Surrogate-model predictions.

We ran an ML model of a learned potential on amorphous As16Sb34Te21Se29 and found that its density ρ is 5.4 g/cm^3.
When amorphous (TiO2)0.648(SiO2)0.253(Y2O3)0.099 is calculated with an ML model of a learned potential, the density ρ is 4.0 g/cm^3.
We ran an ML model of a learned potential on amorphous Ge29Si29Te31S11 and found that its density ρ is 4.2 g/cm^3.
We ran an ML model of a learned potential on amorphous Ge16Si15Te69 and found that its density ρ is 4.8 g/cm^3.
When amorphous Si5As4Te85Se6 is calculated with an ML model of a learned potential, the density ρ is 5.5 g/cm^3.
When amorphous Si12As5Te72Se11 is calculated with an ML model of a learned potential, the density ρ is 5.0 g/cm^3.
We ran an ML model of a learned potential on amorphous (SiO2)0.658(Y2O3)0.266(TiO2)0.076 and found that its density ρ is 3.6 g/cm^3.
When amorphous Ga14Ge23Te14S49 is calculated with an ML model of a learned potential, the density ρ is 3.7 g/cm^3.
We ran an ML model of a learned potential on amorphous Ge17Ga21Se55S7 and found that its density ρ is 4.3 g/cm^3.
We ran an ML model of a learned potential on amorphous Al0.52Si0.35Y0.13O1.552N0.082 and found that its density ρ is 3.0 g/cm^3.
We ran an ML model of a learned potential on amorphous Ge30Si17Se28Te25 and found that its density ρ is 4.4 g/cm^3.
When amorphous As75Ti16Ta9 oxide is calculated with an ML model of a learned potential, the density ρ is 4.0 g/cm^3.